Approximate values from a learned model for known or invented materials.

Calculations on SrTi(VO4)2 [C2/c] (at 300 K) with ML-r2SCAN yield a heat-capacity-weighted relative anharmonic linewidth (% of phonon frequency) of 3.63. Calculations on NaZnCu3F9 [P-1] (at 300 K) with ML-r2SCAN yield a heat-capacity-weighted relative anharmonic linewidth (% of phonon frequency) of 6.39. Calculations on ordered In0.25Al0.75Sb [P-43m] (at 300 K) with ML-r2SCAN yield a heat-capacity-weighted relative anharmonic linewidth (% of phonon frequency) of 0.38. Calculations on PB4S7 [Cmcm] (at 300 K) with ML-r²SCAN+U yield a heat-capacity-weighted relative anharmonic linewidth (% of phonon frequency) of 0.62. Calculations on CaMg7Zn56O64 [Cm] (at 300 K) with ML-r2SCAN yield a heat-capacity-weighted relative anharmonic linewidth (% of phonon frequency) of 1.19. Calculations on MgLa2MnS5 [I4/mcm] (at 300 K) with ML-r2SCAN yield a heat-capacity-weighted relative anharmonic linewidth (% of phonon frequency) of 3.51. Calculations on P4Br5 [Pnma] (at 300 K) with ML-r²SCAN+rVV10 yield a heat-capacity-weighted relative anharmonic linewidth (% of phonon frequency) of 2.96. With ML-r²SCAN+rVV10, we obtain for Sb2OSe2 [P-1] (at 300 K) a heat-capacity-weighted relative anharmonic linewidth (% of phonon frequency) of 2.85. Calculations on CsKVOF5 [I-4] (at 300 K) with ML-r2SCAN yield a heat-capacity-weighted relative anharmonic linewidth (% of phonon frequency) of 7.90. Calculations on YSiTe3 [P-31m] (at 300 K) with ML-r²SCAN+rVV10 yield a heat-capacity-weighted relative anharmonic linewidth (% of phonon frequency) of 1.04. Calculations on SbMn3(BO3)4 [C2] (at 300 K) with ML-r²SCAN+U yield a heat-capacity-weighted relative anharmonic linewidth (% of phonon frequency) of 1.71. Calculations on NiAl2(P2O7)2 [P-1] (at 300 K) with ML-r2SCAN yield a heat-capacity-weighted relative anharmonic linewidth (% of phonon frequency) of 1.44. Calculations on Na3Y2ScAg6Te9 [P-31m] (at 300 K) with ML-r2SCAN yield a heat-capacity-weighted relative anharmonic linewidth (% of phonon frequency) of 7.88. With ML-r2SCAN, we obtain for Nb2Pd3O8 [Pbam] (at 300 K) a heat-capacity-weighted relative anharmonic linewidth (% of phonon frequency) of 1.10. With ML-r²SCAN+rVV10, we obtain for YAlS3 [Cmc21] (at 300 K) a heat-capacity-weighted relative anharmonic linewidth (% of phonon frequency) of 1.49. With ML-r2SCAN, we obtain for Ga3BO6 [P2_1/c] (at 300 K) a heat-capacity-weighted relative anharmonic linewidth (% of phonon frequency) of 2.17. Calculations on C3H4AgN3 [P2_1] (at 300 K) with ML-r2SCAN yield a heat-capacity-weighted relative anharmonic linewidth (% of phonon frequency) of 6.96. Calculations on ScRhO3 [Pnma] (at 300 K) with ML-r2SCAN yield a heat-capacity-weighted relative anharmonic linewidth (% of phonon frequency) of 3.42. With ML-r2SCAN, we obtain for CaGeTe2 [P4/mmm] (at 300 K) a heat-capacity-weighted relative anharmonic linewidth (% of phonon frequency) of 4.96. With ML-r²SCAN+rVV10, we obtain for ordered Sr0.5Ca0.5Se [P4/mmm] (at 300 K) a heat-capacity-weighted relative anharmonic linewidth (% of phonon frequency) of 0.99. With ML-r²SCAN+rVV10, we obtain for Cd14Te5Se2S7 [C2/c] (at 300 K) a heat-capacity-weighted relative anharmonic linewidth (% of phonon frequency) of 3.01. Calculations on Rb3Co4GeF13 [Imma] (at 300 K) with ML-r2SCAN yield a heat-capacity-weighted relative anharmonic linewidth (% of phonon frequency) of 6.78. With ML-r2SCAN, we obtain for InAg2B2As2O11 [C2] (at 300 K) a heat-capacity-weighted relative anharmonic linewidth (% of phonon frequency) of 3.20. With ML-r2SCAN, we obtain for Nd3ZnAlO7 [P6_3] (at 300 K) a heat-capacity-weighted relative anharmonic linewidth (% of phonon frequency) of 3.27.